Estimates for ideal, clean interfaces

Compound & Method & Work of separation (WoS) [J m-2] \\
\hline
C2/m BiSe2(10-1) on Pnnm CaBr2(010) & surrogate r2SCAN+rVV10 & 0.57 \\
I4/mcm Cr5B3(001) on Fm-3m Rh(100) & surrogate r2SCAN+rVV10 & 6.49 \\